TbAuS3 (space group Pbcm); ML-r²SCAN; enthalpy of formation: -1.21 eV per atom
Pt3TcFeV4 (space group P4mm); ML-r²SCAN; enthalpy of formation: -0.41 eV per atom